Approximate values from a learned model (not simulated directly)

formula  space group  case  functional  result
tetragonal Cs₂HgCl₄  I4/mmm  -  ML-r²SCAN+rVV10  ⟨ωph⟩ 98 cm-1
monoclinic Te₂RuO₅  P2₁/c  -  ML-r²SCAN+rVV10  cohesion energy 4.2 eV atom⁻¹
rhombohedral BeGa₂O₄  R3̄  H interstitial  ML-r²SCAN, against HSE06's band edges  trap depth of the deepest defect level, relative to the nearest band edge 0.8 eV
tetragonal Mg₆GaCu₂Pd₁₂O₃  P4/mmm  -  ML-DFT (r2SCAN)  dielectric loss factor ε″ at 633 nm wavelength 15
monoclinic BaNiCrS₃  P2₁/m  -  ML-DFT (r2SCAN)  spontaneous magnetization 0.18 T
cubic LiNiCuSn  F4̄3m  -  ML-DFT (r2SCAN)  P(EF) -4 %
monoclinic Y₆Sc₂MoC₉  P2₁/m  -  ML-DFT-PBEsol  elastic modulus (E) 196 GPa
orthorhombic LiTa₇MoS₆O₁₀  Amm2  -  ML-r²SCAN+rVV10  E(lowest non-FM order) − E(FM) -1 meV per magnetic atom